Estimated by a model fitted to DFT

At the ML-predicted r2SCAN+rVV10 level, Pt2B(0001) (P63/mmc) grown on Cs(110) (Im-3m) shows a work of separation of 1.4 J/m². At the ML-predicted r2SCAN+rVV10 level, HfS3(001) (P21/m) grown on Sr4As2O(001) (I4/mmm) shows a work of separation of 0.6 J/m².